Surrogate-model predictions

We ran ML-r2SCAN on a Ge2Pd3Au3(-121) slab in P-1 and found that its work function Φ is 4.88 eV. When the (111) surface of MnFe2Pd in Pmma is calculated with ML-r2SCAN, the work function Φ is 4.28 eV.